Neural-network predictions for real and hypothetical materials:

ML-r²SCAN+rVV10 run on a-Zr0.4Nb0.32Bi0.28Ox (remark: a learned potential made the glass) finished: energy of formation = -2.83 eV atom⁻¹
ML-r²SCAN+rVV10 run on amorphous S oxynitride with 17% N (remark: a learned potential made the glass) finished: energy of formation = -1.45 eV atom⁻¹
ML-r²SCAN+rVV10 run on a-Mg-W-O-N (cation ratio Mg:W = 89:11, N/(N+O) = 0.55) (remark: a learned potential made the glass) finished: energy of formation = -1.68 eV atom⁻¹
ML-r²SCAN+rVV10 run on a-B-Si-O-N (cation ratio B:Si = 54:46, N/(N+O) = 0.09) (remark: a learned potential made the glass) finished: energy of formation = -2.55 eV atom⁻¹
ML-r²SCAN+rVV10 run on amorphous tellurium titanium oxide (Ti/(Te+Ti) = 0.3) (remark: a learned potential made the glass) finished: energy of formation = -1.73 eV atom⁻¹
ML-r²SCAN+rVV10 run on a-Si0.63Al0.14Ti0.14B0.09Ox (remark: a learned potential made the glass) finished: energy of formation = -2.98 eV atom⁻¹
ML-r2SCAN meta-GGA run on Co–Mo–Hf metallic glass (83 at.% Co, 9 at.% Mo and 8 at.% Hf) (remark: a learned potential made the glass) finished: energy of formation = 0.09 eV atom⁻¹
ML-r²SCAN+rVV10 run on amorphous Co68Ti32 oxide (remark: a learned potential made the glass) finished: energy of formation = -2.30 eV atom⁻¹
ML-r²SCAN+rVV10 run on a-Si0.587B0.37C0.043:H (8 at.% H, mass density 2.268 g cm⁻³) (remark: a learned potential made the glass) finished: energy of formation = 0.28 eV atom⁻¹
ML-r²SCAN+rVV10 run on amorphous Zr53Fe47 oxide (remark: a learned potential made the glass) finished: energy of formation = -3.05 eV atom⁻¹
ML-r²SCAN+rVV10 run on a-W-Al-Ti-O-N (cation ratio W:Al:Ti = 84:9:7, N/(N+O) = 0.5) (remark: a learned potential made the glass) finished: energy of formation = -1.52 eV atom⁻¹
ML-r²SCAN+rVV10 run on amorphous Mg39Sb32Te29 (remark: a learned potential made the glass) finished: energy of formation = -0.49 eV atom⁻¹
ML-r²SCAN+rVV10 run on a-Si–As–Te (29 at.% Si, 30 at.% As and 41 at.% Te) (remark: a learned potential made the glass) finished: energy of formation = 0.06 eV atom⁻¹
ML-r²SCAN+rVV10 run on a-Ge–Si–Te–S (24 at.% Ge, 20 at.% Si, 17 at.% Te and 39 at.% S) (remark: a learned potential made the glass) finished: energy of formation = -0.29 eV atom⁻¹
ML-r²SCAN+rVV10 run on a-Hf0.74Y0.23Zr0.03Ox (remark: a learned potential made the glass) finished: energy of formation = -3.77 eV atom⁻¹
ML-r²SCAN+rVV10 run on a-Si–B–C–I (7 at.% Si, 48 at.% B, 42 at.% C and 3 at.% I, mass density 1.538 g cm⁻³) (remark: a learned potential made the glass) finished: energy of formation = 0.41 eV atom⁻¹
ML-r²SCAN+rVV10 run on a-TiBiOx (Ti:Bi = 89:11) (remark: a learned potential made the glass) finished: energy of formation = -3.12 eV atom⁻¹
ML-r²SCAN+rVV10 run on a-Zn0.52Ge0.31Bi0.13W0.04Ox (remark: a learned potential made the glass) finished: energy of formation = -1.67 eV atom⁻¹
ML-r²SCAN+rVV10 run on a-B0.36Sr0.32Hf0.17La0.15Ox (remark: a learned potential made the glass) finished: energy of formation = -3.26 eV atom⁻¹
ML-r²SCAN+rVV10 run on a-Hf-Al-Ta-Si-O-N (cation ratio Hf:Al:Ta:Si = 68:16:12:4, N/(N+O) = 0.39) (remark: a learned potential made the glass) finished: energy of formation = -2.74 eV atom⁻¹
ML-r²SCAN+rVV10 run on a-C–Cl (68 at.% C and 32 at.% Cl, mass density 1.947 g cm⁻³) (remark: a learned potential made the glass) finished: energy of formation = 0.06 eV atom⁻¹
ML-r²SCAN+rVV10 run on a-Mg–C–H (41 at.% Mg, 49 at.% C and 10 at.% H, mass density 2.315 g cm⁻³) (remark: a learned potential made the glass) finished: energy of formation = 0.13 eV atom⁻¹
ML-r²SCAN+rVV10 run on amorphous Ti18Si5In48Te29 (remark: a learned potential made the glass) finished: energy of formation = -0.17 eV atom⁻¹
ML-r²SCAN+rVV10 run on a-Ti–Lu–S (15 at.% Ti, 9 at.% Lu and 76 at.% S) (remark: a learned potential made the glass) finished: energy of formation = -0.82 eV atom⁻¹